Machine-learning estimates for real and hypothetical materials (not simulated directly).

crystal	space group	system	method	remark	result
(SiO2)0.936(La2O3)0.064 glass	-	-	ML-r2SCAN	a learned potential made the glass	ΔE_form -3.0 eV/atom
In₂O₂(TeO₃)	P2₁/c	(100) surface	ML-r2SCAN	-	specific surface energy 0.6 J/m2
cubic TiN(100)/cubic AlAs(110) stack	-	-	ML-r²SCAN+rVV10 with HSE06 band edges	this method failed a lab check	n-type barrier height 0.9 eV
Cd₂Ge₂AsP₃	C2	temperature: 300	ML-r²SCAN+rVV10	-	Tr(κL)/3 of the isotopically pure material at room temperature (BTE, r2SCAN functional) 11 W m-1 K-1
amorphous gallium-silicon-antimony (9 at.% Ga, 17 at.% Si and 74 at.% Sb)	-	-	ML-r²SCAN+D3	a learned potential made the glass	ΔE_form 0.0 eV/atom
Fm-3m Mg2Sn(110) on R-3m KLaTe2(10-14)	-	-	ML-r²SCAN+rVV10 with HSE06 band edges	-	Ev(Mg₂Sn) - Ev(KLaTe₂) 1.7 eV
ZrTi₃Se₂	I4mm	-	ML-r2SCAN	-	modulus of rigidity (G) 56 GPa
ZnGa2SnP4	P-42m	-	ML-r2SCAN	-	static dielectric constant ε0 12
BaIn₂Mo₃CO₁₂	Pnma	-	ML-HSE06	-	predicted energy gap 3.7 eV
Ca2GeSi2	C2/m	-	ML-r2SCAN	without LO-TO splitting	highest-frequency Γ mode without LO–TO splitting 391 cm⁻¹
LiBaAgSiS₄	I4̄	-	ML-r2SCAN	-	hole eff. mass 0.9 m_0
La₄C₃(110) slab	I4̄3d	from the bulk band edges	ML-HSE06	-	IP 2.7 eV
La₂TiPd₄Si₃	P4̄m2	-	ML-r2SCAN	-	predicted energy gap 0.0 eV
a-B₂₀.₈P₁₁.₈Mg₃.₂O₆₄.₁	-	-	ML-r²SCAN with HSE06's shift	a learned potential made the glass; this method failed a lab check	predicted Tauc gap 7.7 eV
In₀.₉₃₇₅Ga₀.₀₆₂₅P₀.₄₃₇₅Sb₀.₅₆₂₅/In₀.₉₃₇₅Al₀.₀₆₂₅As heterostructure (substrate: GaSb(001))	-	-	ML-HSE06 with spin–orbit coupling	this method failed a lab check	Ev(In₀.₉₃₇₅Ga₀.₀₆₂₅P₀.₄₃₇₅Sb₀.₅₆₂₅) - Ev(In₀.₉₃₇₅Al₀.₀₆₂₅As) 0.4 eV
amorphous Hf60Y24Fe16 oxynitride with 38% N	-	-	ML-r2SCAN	a learned potential made the glass	DC dielectric constant 22
PuMg₅Bi₄	R3̄c	-	ML-r²SCAN+rVV10	-	bulk modulus 41 GPa
KNiIrCl₆	P312	-	ML-r²SCAN+U+rVV10	without LO-TO splitting	highest-frequency Γ mode without LO–TO splitting 320 cm⁻¹
LiSnTe3	P21/m	-	ML-r²SCAN+rVV10	without LO-TO splitting	highest-frequency Γ mode without LO–TO splitting 258 cm⁻¹
Cd(0001) on rock salt-type KCl(001)	-	-	ML-r²SCAN+rVV10	this method failed a lab check	separation work 0.3 J/m2
TlW7Ta16O48	P-1	-	ML-r²SCAN+U	-	enthalpy of formation -2.7 eV/atom
amorphous SiO2/HfO2 with an oxide layer of 50% La and 50% Lu, at 10.9×10¹⁴ cations/cm²	-	-	ML-r2SCAN	a learned potential made the glass; this method failed a lab check; the HfO2 is largely crystalline	Vt shift -0.45 V
amorphous germanium-tellurium (63 at.% Ge and 37 at.% Te)	-	-	ML-r²SCAN+rVV10	a learned potential made the glass	elastic modulus (E) 41 GPa
amorphous aluminum-germanium-selenium (71 at.% Al, 15 at.% Ge and 14 at.% Se)	-	-	ML-r²SCAN with HSE06's shift	a learned potential made the glass; this method failed a lab check	predicted Tauc gap 1.6 eV